According to ML-r2SCAN meta-GGA, La6MgCu2 (Immm) has a spin polarization of the current of 1 %. At the ML-r2SCAN meta-GGA level, Rh3Co7 (C2/m) shows a spin polarization of the current of 32 %. At the ML-r2SCAN meta-GGA level, La3Co4Si4 (Immm) shows a spin polarization of the current of 19 %. At the ML-r2SCAN meta-GGA level, Ti3Ni2Rh4Au3 (P4/mmm) shows a spin polarization of the current of 5 %. According to ML-r2SCAN meta-GGA, Ba8Co2Ag11Pt4Rh8 (P1) has a spin polarization of the current of 16 %. At the ML-r2SCAN meta-GGA level, Sr2NiGe2 (C2/m) shows a spin polarization of the current of 10 %. At the ML-r2SCAN+rVV10 level, CuMnSb2Te5 (Cmc21) shows a spin polarization of the current of 67 %. According to ML-r2SCAN+U, Bi2V3O8 (P63mc) has a spin polarization of the current of 99 %.